Rough figures, taken from calculations and perturbed at random.

In this work, the Eb for neutral defects (energy released on pairing) for germanium incorporated on the gallium sublattice neighboring hafnium incorporated on the gallium sublattice in monoclinic Ga2O3 at the approximate HSE level is -0.8 eV.
Approximate r2SCAN+rVV10 with HSE06 band edges | P-3m1 La2O2S(0001) on I4/mmm Ba4As2O(001) | CBM of the film relative to the substrate | about 0.62 eV
Note on oxygen-vacancy-assisted migration of oxygen-site sulfur in La2O3 (P-3m1, hexagonal, q=0) (remark: At the highest saddle the closed shell isn't the lowest electronic state; In r2SCAN a state with 2 unpaired electrons is lower at the lowest form or the saddle, and no path was calculated in it): migration energy for two-dimensional diffusion in the (0 0 1) plane with approximate r²SCAN is about 2.60 eV.
The approximate r2SCAN (Ansatz, on VASP's structure) bulk-to-site segregation energy for S_Si at the a-Ti0.50Si0.50/Si contact (sample 13, plane 1, site 2, neighbours: 2 Ti, 3 Si) is about -1.7 eV.
The approximate r²SCAN number for the upper-bound estimate of the (0 1 0) in-plane migration energy barrier of phosphorus diffusing interstitially in HfO2 (Pca21, polar orthorhombic, q=-1) is about 1.44 eV.
Note on the Sn(100)/LaScO3(001) interface (remark: this method failed a lab check: a work of adhesion's change between two substrates): work of separation with approximate r2SCAN+rVV10 is 1.08 J m⁻².
For sulfur incorporated on the nitrogen sublattice neighboring zinc incorporated on the aluminum sublattice in wurtzite AlN (P63mc), the approximate HSE Eb for neutral defects (energy released on pairing) is 5.10 eV.
The predicted trap level Et − Ev (0/+1) for yttrium incorporated on the aluminum sublattice neighboring an aluminum vacancy in corundum (Al2O3) (remark: Y_Al–v_Al(+1) can rearrange into a lower defect; the host may rearrange around Y_Al–v_Al(+1); Y_Al–v_Al can rearrange into a lower defect), using approximate HSE, is 1.13 eV.
What does approximate r²SCAN give for the migration barrier along [0 0 1] of ruthenium diffusing interstitially in GeO2 (P3121, α-quartz, q=+1, unpaired electrons: 3)? about 0.06 eV.
Modelling Mg2Sn(111) deposited on MnPS3(001) with approximate r2SCAN+rVV10 with HSE06 band edges, one finds that the CBM of the film relative to the substrate is -0.8 eV.
[approximate r2SCAN+rVV10 with HSE06 band edges] The VBM of the film relative to the substrate for CuAlTe2(110) deposited on BAs(110) is -0.5 eV.
If you need the ΔΦBn for Al_Ge at the a-Ti0.33(Si,Ge)0.67/Si0.5Ge0.5 interface (layer 2, site 4, neighbors: 1 Ti + 3 Ge + 1 Si, sample 4), approximate r2SCAN (VASP, relaxed) gives 0.2 eV.
